# Output of a DFT surrogate for materials that may not exist (not calculations)

SrPt3Si (001) (space group P4mm); ML-r2SCAN; adsorption energy of CO calculated with the r²SCAN functional -1.87 eV
bcc Nb, dilute Ta solute; ML-r2SCAN; solution energy relative to the elemental solute -0.01 eV
film of Sm (0001) on Ba3P2O8 (0001); ML-r2SCAN+rVV10 (remark: this method failed a lab check); work of separation 0.61 J/m^2
C12H10Cl2HgN2Se4 (space group P-1); ML-r2SCAN+rVV10; effective mass of holes 5.3 m_0
Rh2Sb on Ga2AsP(110); ML-r2SCAN with HSE06 band edges (remark: this method failed a lab check); electron barrier height 1.13 eV
Ti alloyed with F (T = 400 K); ML-r2SCAN; grain boundary segregation free energy -0.23 eV
Ba2GdCu5S6 (30-1) (space group C2); ML-r2SCAN+rVV10; ionization potential (IP) 4.28 eV
amorphous Ge0.35Te0.3S0.28Sb0.07; an ML model of a learned potential; density 4.52 g/cm³
MgWO4 (010) (wolframite structure)/Ru (0001) interface; ML-r2SCAN+rVV10 with HSE06 band edges; electron barrier height 0.70 eV
ZnW2S4F2 (10-13) (space group P-3m1); ML-r2SCAN; ionization potential (IP) 5.49 eV
amorphous Fe0.58P0.21Zr0.15Ta0.06; ML-r2SCAN (remark: a learned potential made the glass); density 7.63 g/cm³
Ca4Zr3Cu2O12 (space group P2); ML-r2SCAN; clamped-ion dielectric permittivity ε(∞) 4.59